Surrogate-model predictions

surrogate HSE06 run on zircon, ZrSiO4, N_O substitutional defect next to Cl at an interstitial site (remark: shallow levels aren't counted) finished: transition level above valence band (+2/+1) = 1.45 eV
surrogate HSE06 run on alpha-quartz SiO2, B_Si-Si_i complex (remark: shallow levels aren't counted) finished: ε(-1/-2) − E_V = 7.73 eV
ML-predicted HSE06 run on theta-Al2O3, B on Al's site next to F on O's site (remark: shallow levels aren't counted) finished: +1/-1 level, VBM-referenced = 5.89 eV
ML-predicted HSE06 run on monoclinic HfO2, Lu on Hf's site next to interstitial O (remark: shallow levels aren't counted) finished: (-1/-3) level measured from the valence band maximum = 2.7 eV
surrogate HSE06 run on wurtzite AlN (P63mc), As_Al-V_N pair (remark: shallow levels aren't counted) finished: ε(-1/-2) above the valence band maximum = 4.75 eV
ML-HSE06 run on bixbyite Sc2O3, K_Sc substitutional defect immediately neighbouring As occupying one O site (remark: shallow levels aren't counted) finished: transition level above valence band (-1/-2) = 3.41 eV
estimated HSE06 run on 3C-SiC (F-43m), substitutional Be on the Si site next to one Na atom in an interstitial position (remark: shallow levels aren't counted) finished: transition level above valence band (0/-1) = 0.6 eV
surrogate HSE06 run on tetragonal SrTiO3 (I4/mcm), 1NN complex of substitutional Se on the O site with the Li interstitial (remark: shallow levels aren't counted) finished: +3/+1 charge-state transition energy above the VBM = 1.29 eV
ML-HSE06 run on cassiterite (SnO2), Zr_Sn-V_O complex (remark: shallow levels aren't counted) finished: ε(+1/0) above the valence band maximum = 2.67 eV
ML-estimated HSE06 run on fluorite CaF2, Sn substituting for Ca beside substitutional Ge on the Ca sublattice (remark: shallow levels aren't counted) finished: transition level above valence band (+4/+2) = 3.96 eV
surrogate HSE06 run on beta-Ga2O3 (C2/m), Mn at an interstitial site as a nearest neighbour of Fe on the Ga sublattice (remark: shallow levels aren't counted) finished: ε(+1/0) referenced to the valence band edge = 3.29 eV
surrogate HSE06 run on MgO (Fm-3m), Na_Mg-Fe_i complex (remark: shallow levels aren't counted) finished: transition level above valence band (0/-1) = 5.32 eV
ML-HSE06 run on α-GaN, nearest-neighbor pair of substitutional zinc on the gallium sublattice and potassium at a gallium site (remark: shallow levels aren't counted) finished: 0/-1 level relative to the VBM = 0.84 eV
ML-estimated HSE06 run on bulk 2H-WSe2, nearest-neighbour pair of the H interstitial and Mg at a site normally held by W (remark: shallow levels aren't counted) finished: transition level above valence band (0/-1) = 0.24 eV
surrogate HSE06 run on c-BN, Ga_B-K_i pair (remark: shallow levels aren't counted) finished: position of the +1/0 level above the VBM = 4.78 eV
surrogate HSE06 run on Hf0.5Zr0.5O2 in hafnia's polar orthorhombic form, with Hf and Zr in alternate (001) planes, one O atom in an interstitial position with Zn occupying one Zr site as its nearest neighbour (remark: shallow levels aren't counted) finished: transition level above valence band (-2/-4) = 2.62 eV
ML-predicted HSE06 run on ceria (CeO2) (Fm-3m), Cl_O-P_O pair (remark: shallow levels aren't counted) finished: location of ε(+4/+2) above the valence band edge = 1.81 eV
ML-estimated HSE06 run on crystalline InGaZnO4, with Ga and Zn ordered in rows, Li occupying one Ga site and one Ca atom in place of a host Ga atom side by side (remark: shallow levels aren't counted) finished: -1/-2 charge-state transition energy above the VBM = 1.36 eV
surrogate HSE06 run on bixbyite In2O3 (Ia-3), complex of an interstitial Ni atom and one Ti atom in place of a host In atom at nearest-neighbour separation (remark: shallow levels aren't counted) finished: energy of the +3/+2 transition above the valence band top = 1.77 eV
estimated HSE06 run on rutile GeO2 (P42/mnm), beryllium substituting for germanium beside aluminum on the germanium site (remark: shallow levels aren't counted) finished: transition level above valence band (-1/-2) = 1.39 eV
surrogate HSE06 run on hafnon (HfSiO4), Be_Hf-Ti_Hf complex (remark: shallow levels aren't counted) finished: transition level above valence band (0/-1) = 1.25 eV
ML-predicted HSE06 run on bixbyite Y2O3, Cl atom occupying an O site next to interstitial F (remark: shallow levels aren't counted) finished: transition level above valence band (+3/+2) = 0.09 eV
surrogate HSE06 run on β-Si3N4, one O atom in an interstitial position and the Al_Si substitutional defect side by side (remark: shallow levels aren't counted) finished: (+1/0) level measured from the valence band maximum = 0.15 eV
ML-HSE06 run on zinc-blende ZnS, single I atom replacing S paired with Ca on the Zn sublattice at nearest-neighbour distance (remark: shallow levels aren't counted) finished: E(+1/-1) − E_VBM = 3.19 eV